Surrogate-model predictions

tetragonal PdS (100) with an orthorhombic CaBr2 (010) overlayer / ML-estimated r2SCAN+rVV10 / work of separation 0.5 J/m²
cubic MgAu (100) with a hexagonal NbSi2 (10-10) overlayer / ML-estimated r2SCAN+rVV10 / work of separation 2.5 J/m²
Pm-3n Nb3Au(100) on Fm-3m Cs2SnCl6(111) / ML-estimated r2SCAN+rVV10 (remark: this method failed a lab check: work of separation) / work of separation 1.7 J/m²
I4/mmm NbGa3(101) on Imm2 Cu2GeTe3(121) / ML-estimated r2SCAN+rVV10 / work of separation 1.9 J/m²